Estimated by a model fitted to DFT

When the Ag (001)–NiGe (111) (MnP structure) interface is calculated with estimated r2SCAN+rVV10 (remark: this method has passed no lab check, and failed one on pairs that react), the reversible work per unit area to separate the interface into two free surfaces is 1.95 J m⁻². We ran estimated r2SCAN+rVV10 on C2/m Ta2Te3(20-1) on P63/mmc AuSn(10-11) and found that its work per unit area to separate the interface into two free surfaces is 0.65 J m⁻². When a film of LaSe (100) on Sm (0001) is calculated with estimated r2SCAN+rVV10, the work per unit area to separate the interface into two free surfaces is 1.34 J m⁻². We ran estimated r2SCAN+rVV10 on a film of As (0001) on CaCN2 (11-20) (remark: this method failed a lab check: work of separation) and found that its work per unit area to separate the interface into two free surfaces is 0.36 J m⁻². When a film of Sr (10-11) on Hf5Al3N (10-10) is calculated with estimated r2SCAN+rVV10, the work per unit area to separate the interface into two free surfaces is 1.68 J m⁻². When Pm-3m TiRu(111) on P63/mmc CuS(0001) is calculated with estimated r2SCAN+rVV10, the work per unit area to separate the interface into two free surfaces is 3.97 J m⁻². We ran estimated r2SCAN+rVV10 on a film of LaRh2 (111) on LiRhO2 (0001) (remark: this method failed a lab check: work of separation) and found that its work per unit area to separate the interface into two free surfaces is 2.34 J m⁻². When a film of Pt (100) on t-ZrO2 (100) is calculated with estimated r2SCAN+rVV10 (remark: this method failed a lab check: work of separation), the work per unit area to separate the interface into two free surfaces is 1.51 J m⁻². When a film of Nb2AlC (0001) on TiB2 (0001) is calculated with estimated r2SCAN+rVV10, the work per unit area to separate the interface into two free surfaces is 8.2 J m⁻². We ran estimated r2SCAN+rVV10 on a film of GaAs (110) on LaOCl (001) and found that its work per unit area to separate the interface into two free surfaces is 0.2 J m⁻². We ran estimated r2SCAN+rVV10 on a film of ErSb (100) on PdTe (10-10) and found that its work per unit area to separate the interface into two free surfaces is 0.7 J m⁻². When the Cd (0001)–ZnO (11−20) (wurtzite structure) interface is calculated with estimated r2SCAN+rVV10 (remark: this method failed a lab check: a work of adhesion's change between two substrates), the reversible work per unit area to separate the interface into two free surfaces is 0.85 J m⁻². When a film of Nb2AlC (0001) on TaN (11-20) [P-62m] is calculated with estimated r2SCAN+rVV10, the work per unit area to separate the interface into two free surfaces is 4.58 J m⁻². When a film of Al (111) on Pt3Si (11-1) is calculated with estimated r2SCAN+rVV10, the work per unit area to separate the interface into two free surfaces is 3.68 J m⁻². When a film of ZrRh3 (110) on GdGaO3 (100) is calculated with estimated r2SCAN+rVV10 (remark: this method failed a lab check: work of separation), the work per unit area to separate the interface into two free surfaces is 2.4 J m⁻². When Cm AlGa3N4(010) [wurtzite (11-20)] on Pna21 MgGeN2(010) is calculated with estimated r2SCAN+rVV10, the work per unit area to separate the interface into two free surfaces is 4.2 J m⁻². When the Li (110)–WB (110) (α-MoB structure) interface is calculated with estimated r2SCAN+rVV10 (remark: this method has passed no lab check, and failed one on pairs that react), the reversible work per unit area to separate the interface into two free surfaces is 2.47 J m⁻². We ran estimated r2SCAN+rVV10 on a film of SrPd5 (11-21) on Zn (0001) and found that its work per unit area to separate the interface into two free surfaces is 2.87 J m⁻². When a film of PtSe2 (0001) on SrZn2As2 (0001) is calculated with estimated r2SCAN+rVV10 (remark: this method failed a lab check: work of separation), the work per unit area to separate the interface into two free surfaces is 0.44 J m⁻². When a film of cubic TaN (100) on RuGe (100) is calculated with estimated r2SCAN+rVV10 (remark: this method failed a lab check: work of separation), the work per unit area to separate the interface into two free surfaces is 3.02 J m⁻². When a film of Li (110) on YAlO3 (110) is calculated with estimated r2SCAN+rVV10 (remark: this method failed a lab check: work of separation), the work per unit area to separate the interface into two free surfaces is 1.46 J m⁻². When a film of K (100) on Zr2InN (0001) is calculated with estimated r2SCAN+rVV10, the work per unit area to separate the interface into two free surfaces is 1.06 J m⁻². When P-62m TaN(10-10) on Fm-3m Pt(100) is calculated with estimated r2SCAN+rVV10, the work per unit area to separate the interface into two free surfaces is 4.55 J m⁻². When a film of TiSb2 (101) on KBr (110) is calculated with estimated r2SCAN+rVV10 (remark: this method failed a lab check: work of separation), the work per unit area to separate the interface into two free surfaces is 0.52 J m⁻². We ran estimated r2SCAN+rVV10 on C2/c Cu6Sn5(110) on P63/mmc MoS2(0001) (remark: this method failed a lab check: work of separation) and found that its work per unit area to separate the interface into two free surfaces is 0.6 J m⁻². When a film of monoclinic Al2O3 (100) on Ca3V2O8 (201) is calculated with estimated r2SCAN+rVV10, the work per unit area to separate the interface into two free surfaces is 0.75 J m⁻². We ran estimated r2SCAN+rVV10 on a film of MoC (11-20) on ThNi2 (0001) and found that its work per unit area to separate the interface into two free surfaces is 4.28 J m⁻². We ran estimated r2SCAN+rVV10 on a film of Hf5Ge3 (10-10) on Y2C (0001) and found that its work per unit area to separate the interface into two free surfaces is 2.72 J m⁻². When a film of Au (110) on BaZnO2 (10-10) is calculated with estimated r2SCAN+rVV10 (remark: this method failed a lab check: work of separation), the work per unit area to separate the interface into two free surfaces is 1.22 J m⁻². We ran estimated r2SCAN+rVV10 on R-3m PtCoO2(01-12) on Cmcm Pd3Te2(110) and found that its work per unit area to separate the interface into two free surfaces is 1.49 J m⁻². We ran estimated r2SCAN+rVV10 on a film of LaMg2 (100) on TiW (100) [bcc (100)] and found that its work per unit area to separate the interface into two free surfaces is 2.49 J m⁻². We ran estimated r2SCAN+rVV10 on Pm-3m CsBr(100) on P-3m1 SrMg2N2(0001) and found that its work per unit area to separate the interface into two free surfaces is 0.25 J m⁻².